Calculated results with some random noise added

Compound	Symmetry	System	Theory	Remark	Transition level above valence band (+7/+5) [eV]
HfO2	Pca21	nearest-neighbor pair of a Ta_Hf substitution and a C_O substitution	approximate HSE06	C_O–Ta_Hf(+7) may not be converged; the host may rearrange around C_O–Ta_Hf(+5)	2.53